# Properties predicted by machine learning

ML-r2SCAN+U+rVV10 gives KRb3Mg2SO3 (space group P1) an elastic modulus c13 of 24 GPa.